# Predictions of a model fitted to DFT for materials that may not exist (not calculations)

Ag₃ScSb₃Te₈ in R-3m, #166 by ML-r2SCAN → interband ε_2 at 2 eV 38
Mn₂Rh₄SnGe in P4/mmm, #123 by ML-r2SCAN → interband ε_2 at 2 eV 18
La2Pt2Pb in Cmmm by ML-r2SCAN → interband ε_2 at 2 eV 14
S2MnGe2 in P4/mbm by ML-r2SCAN → interband ε_2 at 2 eV 14
Hf₃ZrAs₂Br₂ in P3m1, #156 by ML-r2SCAN → interband ε_2 at 2 eV 13
LaCoIr₂N₂ in Cmmm, #65 by ML-r2SCAN → interband ε_2 at 2 eV 19
HfRhSn in P-62m, #189 by ML-r2SCAN → interband ε_2 at 2 eV 20
PtZn2Bi4 in Cmmm by ML-r²SCAN+rVV10 → interband ε_2 at 2 eV 20